Estimated by a model fitted to DFT

Task: estimate the ML-predicted r²SCAN+rVV10 result for trigonal Ta$_{2}$C(10$\bar{1}$0) with an orthorhombic CaTi$_{2}$O$_{4}$(010) overlayer.
Answer: work of separation 4.1 J/m²

Q: What does ML-predicted r²SCAN+rVV10 give for Fd-3m YPt2(111) on P63/mmc WS2(0001) (remark: this method failed a lab check: work of separation)?
A: The work of separation is 1.4 J/m².

Q: What does ML-predicted r²SCAN+rVV10 give for orthorhombic ZrPtGe(100) with a cubic Au(111) overlayer?
A: The work of separation is 3.4 J/m².

Task: estimate the ML-predicted r²SCAN+rVV10 result for orthorhombic InGaN$_{2}$(010) [wurtzite (10-10)] with a hexagonal NbN(10$\bar{1}$0) overlayer (remark: this method failed a lab check: work of separation).
Answer: work of separation 1.6 J/m²

Q: What does ML-predicted r²SCAN+rVV10 give for cubic TiC(100) with a hexagonal MnBi(10$\bar{1}$0) overlayer?
A: The work of separation is 1.2 J/m².

Q: What does ML-predicted r²SCAN+rVV10 give for I4/mmm MoSi2(001) on P-1 Ca2V2O7(101) (remark: this method failed a lab check: work of separation)?
A: The work of separation is 1 J/m².

Task: estimate the ML-predicted r²SCAN+rVV10 result for tetragonal CuAlSe$_{2}$(110) with a hexagonal YSi$_{2}$(11$\bar{2}$0) overlayer (remark: this method failed a lab check: work of separation).
Answer: work of separation 0.6 J/m²

Q: What does ML-predicted r²SCAN+rVV10 give for tetragonal TaBO$_{4}$(110) with a hexagonal Ti$_{3}$SiC$_{2}$(0001) overlayer (remark: this method failed a lab check: work of separation)?
A: The work of separation is 3.6 J/m².

Q: What does ML-predicted r²SCAN+rVV10 give for C2/c V2Se9(110) on P-1 Nb2Se9(010)?
A: The work of separation is 0.9 J/m².

Q: What does ML-predicted r²SCAN+rVV10 give for hexagonal Y$_{5}$Ge$_{3}$(10$\bar{1}$0) with a hexagonal YCo$_{5}$(11$\bar{2}$1) overlayer?
A: The work of separation is 3.1 J/m².

Q: What does ML-predicted r²SCAN+rVV10 give for Ca(001) on N-ended TaN(10−12) (tungsten carbide structure) (remark: this method has passed no lab check, and failed one on pairs that react)?
A: The work of separation is 2.8 J/m².

Task: estimate the ML-predicted r²SCAN+rVV10 result for Cmcm HfTe5(010) on P63/mmc PdTe(10-11).
Answer: work of separation 0.5 J/m²

Q: What does ML-predicted r²SCAN+rVV10 give for the LiF(110)–Sb(0001) interface (remark: this method failed a lab check: a work of adhesion's change between two substrates)?
A: The work of separation is 0.2 J/m².

Task: estimate the ML-predicted r²SCAN+rVV10 result for hexagonal Nb$_{3}$Se$_{4}$(10$\bar{1}$0) with a rhombohedral PtTe(0001) overlayer.
Answer: work of separation 1 J/m²

Task: estimate the ML-predicted r²SCAN+rVV10 result for P6/mmm MgB2(10-11) on R-3m PdCoO2(01-12).
Answer: work of separation 2.5 J/m²

Task: estimate the ML-predicted r²SCAN+rVV10 result for cubic Al(111) with an orthorhombic YGe$_{3}$(010) overlayer.
Answer: work of separation 1.9 J/m²

Task: estimate the ML-predicted r²SCAN+rVV10 result for rhombohedral KPrTe$_{2}$(0001) with a hexagonal BeO(0001)A overlayer.
Answer: work of separation 0.5 J/m²

Q: What does ML-predicted r²SCAN+rVV10 give for Ia-3 Y2O3(110) on I-43d Bi4Si3O12(110)?
A: The work of separation is 1.5 J/m².

Task: estimate the ML-predicted r²SCAN+rVV10 result for cubic YNiBi(110) with a cubic ErNiSb(110) overlayer.
Answer: work of separation 2.8 J/m²

Task: estimate the ML-predicted r²SCAN+rVV10 result for P6/mmm YSi2(10-11) on P-43m Cu3TaS4(110) (remark: this method failed a lab check: work of separation).
Answer: work of separation 0.9 J/m²

Q: What does ML-predicted r²SCAN+rVV10 give for cubic YPd$_{3}$(111) with a tetragonal TaAs(001) overlayer?
A: The work of separation is 3.6 J/m².

Q: What does ML-predicted r²SCAN+rVV10 give for Pnma SrH2(011) on F-43m GaSb(110)?
A: The work of separation is 1.1 J/m².

Q: What does ML-predicted r²SCAN+rVV10 give for tetragonal CaGeN$_{2}$(001) with a cubic GaAs(110) overlayer?
A: The work of separation is 1.2 J/m².

Task: estimate the ML-predicted r²SCAN+rVV10 result for the CaO(001)–Sr(001) interface (remark: this method failed a lab check: a work of adhesion's change between two substrates).
Answer: work of separation 0.3 J/m²

Task: estimate the ML-predicted r²SCAN+rVV10 result for tetragonal Cu$_{2}$HgGeS$_{4}$(001) with a cubic Fe$_{4}$N(110) overlayer (remark: this method failed a lab check: work of separation).
Answer: work of separation 2 J/m²

Task: estimate the ML-predicted r²SCAN+rVV10 result for R-3 Pd20Te7(01-12) on Pm-3m PbTiO3(100) (remark: this method failed a lab check: work of separation).
Answer: work of separation 0.9 J/m²

Task: estimate the ML-predicted r²SCAN+rVV10 result for TiSi$_{2}$(021) (Cmcm) with a hexagonal TaB$_{2}$(10$\bar{1}$1) overlayer.
Answer: work of separation 2.4 J/m²

Q: What does ML-predicted r²SCAN+rVV10 give for monoclinic HfZrO$_{4}$(001) [ferroelectric hafnia (100)] with a cubic Nb$_{3}$Au(100) overlayer (remark: this method failed a lab check: work of separation)?
A: The work of separation is 2.7 J/m².

Q: What does ML-predicted r²SCAN+rVV10 give for tetragonal ZnSiAs$_{2}$(110) with a monoclinic Cu$_{2}$GeSe$_{3}$(010) overlayer?
A: The work of separation is 1.5 J/m².

Task: estimate the ML-predicted r²SCAN+rVV10 result for cubic RuSe$_{2}$(100) with a cubic NbRuSb(100) overlayer.
Answer: work of separation 2.3 J/m²

Task: estimate the ML-predicted r²SCAN+rVV10 result for cubic SnF$_{3}$(110) with a tetragonal MgH$_{2}$(110) overlayer.
Answer: work of separation 0.7 J/m²

Q: What does ML-predicted r²SCAN+rVV10 give for the TiC(110)–Mg(0001) interface (remark: this method has passed no lab check, and failed one on pairs that react)?
A: The work of separation is 2.9 J/m².